Machine-learning estimates, not calculations

Cmcm DyCl3(010) on R-3m Bi2Te3(0001) was studied in ML-predicted r2SCAN+rVV10, where its interfacial work of separation equals 0.19 J m⁻².

Within ML-predicted r2SCAN+rVV10, a CuSe2(010)/TaC(100) stack is found to have an interfacial work of separation of 1.14 J m⁻².

Pm-3m TiTc(110) on C2/m In2Ge2O7(110) was studied in ML-predicted r2SCAN+rVV10 (remark: this method failed a lab check: work of separation), where its interfacial work of separation equals 2.78 J m⁻².

Within ML-predicted r2SCAN+rVV10, a Pt2Te3(0001)/ThTe(111) stack is found to have an interfacial work of separation of 1.84 J m⁻².

Within ML-predicted r2SCAN+rVV10, a CrO2(110)/SiC(110) [F-43m] stack (remark: this method failed a lab check: work of separation) is found to have an interfacial work of separation of 2.65 J m⁻².

Within ML-predicted r2SCAN+rVV10, Pm-3m TbMg(100) on P63/mmc La(0001) is found to have an interfacial work of separation of 1.79 J m⁻².

Within ML-predicted r2SCAN+rVV10, Fm-3m Au(111) on R-3m RbLuSe2(10-14) (remark: this method failed a lab check: work of separation) is found to have an interfacial work of separation of 0.78 J m⁻².

Within ML-predicted r2SCAN+rVV10, Fm-3m Cu(110) on C2/c CaGa4O7(110) (remark: this method failed a lab check: work of separation) is found to have an interfacial work of separation of 1.61 J m⁻².

Within ML-predicted r2SCAN+rVV10, a Ba3SnO(110)/CoGa(110) stack is found to have an interfacial work of separation of 1.11 J m⁻².

Within ML-predicted r2SCAN+rVV10, AgMg(110) on Si-ended Mo5Si3(110) (W5Si3 structure) (remark: this method has passed no lab check, and failed one on pairs that react) is found to have an interfacial work of separation of 2.01 J m⁻².

a MgPd(110)/LaBr3(10-10) stack was studied in ML-predicted r2SCAN+rVV10 (remark: this method failed a lab check: work of separation), where its interfacial work of separation equals 0.41 J m⁻².

a ZrSi(010)/Nb5Se4(110) stack was studied in ML-predicted r2SCAN+rVV10, where its interfacial work of separation equals 1.42 J m⁻².

a ZrSi(010)/hexagonal MoS2(0001) stack was studied in ML-predicted r2SCAN+rVV10 (remark: this method failed a lab check: work of separation), where its interfacial work of separation equals 0.41 J m⁻².

Within ML-predicted r2SCAN+rVV10, a BaMgF4(010)/BaSrTi2O6(110) [perovskite (100)] stack is found to have an interfacial work of separation of 0.79 J m⁻².

Within ML-predicted r2SCAN+rVV10, a Ti2AlN(0001)/Ba2ZrO4(110) stack (remark: this method failed a lab check: work of separation) is found to have an interfacial work of separation of 1.86 J m⁻².

a ZrTe(10-10)/SrS(100) stack was studied in ML-predicted r2SCAN+rVV10 (remark: this method failed a lab check: work of separation), where its interfacial work of separation equals 0.34 J m⁻².